Estimated by a model fitted to DFT

ML-predicted HSE06 run on o-HfO2 (#29), interstitial potassium complexed with an oxygen self-interstitial (remark: shallow levels aren't counted) finished: trap level E_t − E_v (+1/-1) = 2.07 eV
ML-estimated HSE06 run on 4H-SiC (#186), phosphorus incorporated on the silicon sublattice complexed with a vacant carbon site finished: E_b for neutral pair from neutral constituents (isolated defects minus complex) = 2.41 eV
ML-estimated HSE06 run on θ-Al2O3 (#12), nickel incorporated on the aluminum sublattice complexed with an aluminum self-interstitial (remark: shallow levels aren't counted) finished: trap level E_t − E_v (0/-1) = 6.02 eV